Properties predicted by machine learning for real and hypothetical materials (not first-principles results)

When an Y antisite on the Ag site (Y(Ag)) in YAgS2 [No. 62] is calculated with ML-HSE06 (remark: further charges may be stable), the transition level above valence band (+1/0) is 2.43 eV.

We ran ML-r²SCAN with HSE06 band edges on O-site F (F(O)) in AgAlO2 [No. 166] (remark: further charges may be stable) and found that its transition level above valence band (+1/0) is 2.68 eV.

We ran ML-HSE06 on a H interstitial defect (H(i)) in Na3AgO2 [No. 72] (remark: further charges may be stable) and found that its transition level above valence band (+1/0) is 1.54 eV.

We ran ML-r²SCAN with HSE06 band edges on a vacancy on the Te sublattice (V(Te)) in Er2O2Te [No. 139] (remark: further charges may be stable; 4f levels left out) and found that its transition level above valence band (+1/0) is 1.53 eV.

When N on O's site in LaRhO3 [Pnma] is calculated with ML-HSE06 (remark: further charges may be stable), the transition level above valence band (+1/0) is 0.39 eV.

We ran ML-HSE06 on In-site Sn (Sn(In)) in In2AlAsP2 [No. 36] (remark: further charges may be stable) and found that its transition level above valence band (+1/0) is 1.81 eV.

When Cr on In's site in InGaAs2 [I-42d] is calculated with ML-r²SCAN+rVV10 with HSE06 band edges (remark: further charges may be stable), the transition level above valence band (+1/0) is 0.23 eV.

We ran ML-r²SCAN+rVV10 with HSE06 band edges on a Li interstitial defect (Li(i)) in BiInSe3 [No. 160] (remark: further charges may be stable) and found that its transition level above valence band (+1/0) is 1.21 eV.

We ran ML-r²SCAN with HSE06 band edges on P vacancy in MgAl2SnP4 [Pc] (remark: further charges may be stable) and found that its transition level above valence band (+1/0) is 1.33 eV.

We ran ML-HSE06 on a vacancy on the P sublattice (V(P)) in Si8H4F3P [No. 14] (remark: further charges may be stable) and found that its transition level above valence band (+1/0) is 0.83 eV.

When Se on Po's site in Po7MoSe16 [P-6m2] is calculated with ML-r²SCAN+rVV10 with HSE06 band edges (remark: further charges may be stable), the transition level above valence band (+1/0) is 0.29 eV.

When P on O's site in Rb2RaCd2O4 [C2/m] is calculated with ML-r²SCAN with HSE06 band edges (remark: further charges may be stable), the transition level above valence band (+1/0) is 1.53 eV.

We ran ML-r²SCAN with HSE06 band edges on Mg on In's site in Li2InBSe4 [I-4] (remark: further charges may be stable) and found that its transition level above valence band (+1/0) is 0.32 eV.

When Sc on Hg's site in HgSc2S4 [Fd-3m] is calculated with ML-r²SCAN with HSE06 band edges (remark: further charges may be stable), the transition level above valence band (+1/0) is 1.23 eV.

When interstitial Se in Ac2Se3 [Pnma] is calculated with ML-r²SCAN+rVV10 with HSE06 band edges (remark: further charges may be stable), the transition level above valence band (+1/0) is 0.40 eV.

We ran ML-r²SCAN+rVV10 with HSE06 band edges on Cl on S's site in ZnGaPS [Pmm2] (remark: further charges may be stable) and found that its transition level above valence band (+1/0) is 2.10 eV.

When a Nb antisite on the In site (Nb(In)) in wolframite-type InNbO4 is calculated with ML-DD-RSH-CAM (remark: further charges may be stable), the transition level above valence band (+1/0) is 4.75 eV.

We ran ML-DD-RSH-CAM on O-site F (F(O)) in InGeO3 [No. 162] (remark: further charges may be stable) and found that its transition level above valence band (+1/0) is 3.87 eV.

We ran ML-HSE06 on a vacancy on the Ni sublattice (V(Ni)) in NiSi3P4 [No. 31] (remark: further charges may be stable) and found that its transition level above valence band (+1/0) is 0.12 eV.

When Br on S's site in CsDyS4 [P4/nbm] is calculated with ML-HSE06 (remark: further charges may be stable; 4f levels left out), the transition level above valence band (+1/0) is 0.53 eV.

When a vacancy on the Ca sublattice (V(Ca)) in CaAl2Se4 [No. 125] is calculated with ML-r²SCAN+rVV10 with HSE06 band edges (remark: further charges may be stable), the transition level above valence band (+1/0) is 0.28 eV.

When Ti on Y's site in Ba2Y2O5 [C2/m] is calculated with ML-r²SCAN with HSE06 band edges (remark: further charges may be stable), the transition level above valence band (+1/0) is 3.66 eV.

We ran ML-HSE06 on Sn-site Al (Al(Sn)) in stannite Cu2CdSnTe4 (remark: further charges may be stable) and found that its transition level above valence band (+1/0) is 0.01 eV.

We ran ML-r²SCAN with HSE06 band edges on a vacancy on the O sublattice (V(O)) in BaAg2MgP2O8 [No. 147] (remark: further charges may be stable) and found that its transition level above valence band (+1/0) is 1.69 eV.